Machine-learning estimates, not calculations

Formula, Space group, System, Functional, Remark, Result
cubic diamond (C), -, interstitial Li complexed with a substitutional Be dopant, surrogate HSE, -, complex binding energy (positive = bound) for Be_{C}⁰ + Liᵢ⁺ -> (Be_{C}-Liᵢ)⁺ 2.17 eV
2H-Se₂W, P6₃/mmc, Re substitutional on W complexed with a Ca substitutional on W, estimated HSE, -, complex binding energy (positive = bound) for Ca_{W}⁻ + Re_{W}⁺ -> (Ca_{W}-Re_{W})⁰ 0.7 eV
alpha-Al₂O₃, -, interstitial N complexed with interstitial K, ML-estimated HSE, -, complex binding energy (positive = bound) for neutral defects 5.32 eV
tetragonal GeO₂, -, N substitutional on O complexed with a Be substitutional on Ge, ML-HSE, shallow levels aren't counted, (-/2-) charge transition level above the VBM 1.81 eV
wurtzite GaN, P6₃mc, Zr substitutional on Ga complexed with a Ti substitutional on Ga, ML-estimated HSE, shallow levels aren't counted, (2+/+) charge transition level above the VBM 2.33 eV
cubic BN, -, interstitial Li complexed with interstitial K, ML-predicted HSE, -, complex binding energy (positive = bound) for neutral defects 2.24 eV
zincblende TeZn, -, "migration of the Ta interstitial, 1+ charge state", ML-estimated HSE, -, migration barrier 1.41 eV
2H-MoS₂, P6₃/mmc, interstitial Ni complexed with a Ge substitutional on Mo, ML-HSE, -, complex binding energy (positive = bound) for neutral defects 1.36 eV
monoclinic HfO₂, -, interstitial Be complexed with a missing O atom, surrogate HSE, shallow levels aren't counted, (2+/0) charge transition level above the VBM 4.48 eV
zincblende AsB, -, Mo substitutional on B complexed with antisite As on the B sublattice, estimated HSE, shallow levels aren't counted, (2+/+) charge transition level above the VBM 0.67 eV
4H-CSi, -, Co substitutional on Si complexed with a Cl substitutional on C, ML-estimated HSE, -, complex binding energy (positive = bound) for Cl_{C}³⁺ + Co_{Si}⁻ -> (Cl_{C}-Co_{Si})²⁺ 2.52 eV
wurtzite BeO, -, "migration of the C interstitial, 2+ charge state", ML-r²SCAN, -, migration barrier 1.67 eV